Machine-learning estimates, not calculations

rhombohedral perovskite LaAlO3, substitutional barium on the aluminum sublattice next to hafnium substituting for lanthanum by ML-predicted HSE06 -> binding energy (positive if they attract) (between neutral defects) 4.33 eV
wurtzite GaN, Ba_Ga-Ca_Ga complex by estimated HSE06 -> binding energy evaluated at the valence band's top 0.67 eV
monoclinic ZrO2 (space group P21/c), complex of an Y atom occupying a Zr site and a Zr vacancy by estimated HSE06 -> reaction energy gain for Y_Zr(-1) + v_Zr(-2) → Y_Zr–v_Zr(-3) 0.07 eV
wurtzite BeO, first-neighbour pair formed by C substituting for O and the Na-on-Be substitution by ML-HSE06 -> energy gain upon C_O(+1) + Na_Be(-1) → C_O–Na_Be(0) 2.14 eV
zinc-blende GaAs (space group F-43m), substitutional copper on the gallium sublattice next to magnesium substituting for gallium by ML-estimated HSE06 -> association energy for Cu_Ga(-2) + Mg_Ga(-1) → Cu_Ga–Mg_Ga(-3) -0.55 eV
molybdenite (MoS2) (space group P63/mmc), interstitial K atom as a nearest neighbour of one P atom in place of a host S atom by surrogate HSE06 -> binding energy at E_F = mid-gap 0.54 eV
rock-salt MgO, 1NN complex of F occupying one O site with the O monovacancy by ML-predicted HSE06 -> binding energy of the complex formed via F_O(+1) + v_O(0) → F_O–v_O(+1) 0.05 eV
monoclinic HfO2 (space group P21/c), nearest-neighbour pair of the Na_Hf substitutional defect and Si substituting for Hf by ML-predicted HSE06 -> complex binding energy, Na_Hf(-1) + Si_Hf(0) → Na_Hf–Si_Hf(-1) 1.46 eV
zinc-blende GaP, Ti on Ga's site next to a vacancy of P by ML-predicted HSE06 -> binding energy (Fermi level at mid-gap) 1.07 eV
hexagonal La2O3, Mo in place of one La atom next to a V_La vacancy by ML-estimated HSE06 -> neutral complex dissociation energy 6.03 eV
4H-SiC, nearest-neighbour pair of an extra O atom between lattice sites and Y occupying one Si site by ML-estimated HSE06 -> E_B (neutral) 1.25 eV
tetragonal SrTiO3 (space group I4/mcm), complex of the Zn-on-Sr substitution and the Ti_i defect at nearest-neighbour separation by surrogate HSE06 -> binding energy in the neutral charge state 1.45 eV
crystalline InGaZnO4, with Ga and Zn ordered in rows, nearest-neighbour pair of one Zn atom in place of a host Ga atom and a single Ca atom replacing Ga by ML-HSE06 -> binding energy evaluated at mid-gap -0.42 eV
α-quartz SiO2, H at an interstitial site next to Sb occupying one Si site by ML-HSE06 -> binding energy of the neutral pair 3.9 eV
orthorhombic Si2N2O, first-neighbour pair formed by the Co_i defect and the B-on-Si substitution by ML-HSE06 -> binding energy with pair and constituents neutral 5.16 eV
diamond, B at a site normally held by C as a nearest neighbour of a vacancy left by a missing C atom by ML-estimated HSE06 -> complex binding energy for total charge -2 1.28 eV